Surrogate-model predictions

Q: What does surrogate r2SCAN+rVV10 give for the TiSi2 (010) [Cmcm]/BaAg5 (11-21) interface?
A: The work per unit area to separate the interface into two free surfaces is 1.89 J/m².